Within ML-r²SCAN, tetragonal ordered Mg1.5Zn1.5CuPdRh (space group P4/mmm, tetragonal) is found to have a free-carrier plasma frequency of 5.49 eV.
orthorhombic Ca2S4Ti (space group Pnma, orthorhombic) was studied in ML-HSE, where its E_f equals -1.93 eV atom⁻¹.
Within ML-r2SCAN+U, a (0001) slab of rhombohedral O3Zn2 (space group R-3, rhombohedral) is found to have an IP of 5.96 eV.
triclinic Cu3FeP12Si8 (space group P1, triclinic) was studied in ML-r2SCAN+rVV10, where its isotopically pure average lattice thermal conductivity at 300 K (r2SCAN, BTE) equals 14.0 W/(m K).
Within ML-r²SCAN, Ir3W on amorphous Al2O3 (remark: a learned potential made the glass) is found to have a W_sep (unrelaxed) of 1.75 J/m².
Within ML-r²SCAN, amorphous Si73La19Ta8 oxide (remark: a learned potential made the glass) is found to have an estimated band gap including tail states of 4.32 eV.
Within ML-r²SCAN, Y4AlS3 (space group Cmmm) is found to have a bulk modulus B of 81 GPa.
Within ML-r2SCAN+rVV10 with HSE06 band edges, monolayer PtS2 on Nb(110) (remark: this method failed a lab check) is found to have an electron injection barrier of 1.89 eV.
rhombohedral O6RhScSr3 (space group R-3c, rhombohedral) was studied in ML-r²SCAN, where its me* equals 5.8 m0.
CaRu on amorphous HfSiO4 was studied in ML-r²SCAN (remark: a learned potential made the glass; this method failed a lab check), where its WF_eff equals 3.70 eV.
Within ML-r2SCAN+rVV10 with HSE06 band edges, the Fm-3m TaN (100)/P42/nmc ZrO2 (101) interface (remark: this method failed a lab check) is found to have an electron injection barrier of 1.06 eV.
Within ML-r2SCAN+rVV10, orthorhombic O3PtSn (space group Pnma, orthorhombic) is found to have a shear modulus of 66 GPa.
orthorhombic K2PdSe2 (space group Immm, orthorhombic) was studied in ML-r2SCAN+rVV10 (remark: without LO-TO splitting), where its highest phonon wavenumber at q = 0 (without LO–TO splitting) equals 233 cm-1.
Within ML-HSE, amorphous Si87Mg13 oxynitride with 27% N (remark: a learned potential made the glass) is found to have an estimated band gap including tail states of 4.66 eV.
Within ML-HSE, cubic HfO6SiSr2 (space group Fm-3m, cubic) is found to have a high-frequency dielectric constant of 3.77.
Within ML-r2SCAN with hybrid band edges, a-YO1.09P0.27/1L-WSe2 (remark: a learned potential made the glass; this method failed a lab check) is found to have a conduction band offset ΔEc (positive if lower in WSe2) of 2.35 eV.
Within ML-r²SCAN, tetragonal Al5PtSr (space group P4/mmm, tetragonal) is found to have a free-carrier plasma frequency of 4.97 eV.
triclinic Hf2LiNiPb4S10Sc (space group P-1, triclinic) was studied in ML-r2SCAN and r2SCAN+rVV10, where its high-frequency dielectric constant equals 9.9.
rhombohedral Ni2O6WZn (space group R3, rhombohedral) was studied in ML-HSE, where its high-frequency dielectric constant equals 4.86.
Within ML-r2SCAN with HSE06 band edges, interstitial B in Ti(SeO3)2 (space group P21/c) (in the growth that favours it most) (remark: further charges may be stable) is found to have an energy of defect formation with the Fermi level at the gap centre of 0.95 eV.
orthorhombic BGaLaRh3 (space group Cmcm, orthorhombic) was studied in ML-r²SCAN, where its shear modulus equals 63 GPa.
a Fm-3m SrS (100)/Fd-3m C (100) stack was studied in ML-r2SCAN+rVV10 (remark: this method failed a lab check), where its work of separation equals 0.83 J/m².
Within ML-r²SCAN, a (11-1) slab of monoclinic Co4GeS4 (space group P21/c, monoclinic) is found to have an E_surf of 0.69 J/m².
Ag (001)/RuO2 (101) was studied in ML-r2SCAN+rVV10 (remark: this method failed a lab check), where its work of separation equals 1.37 J/m².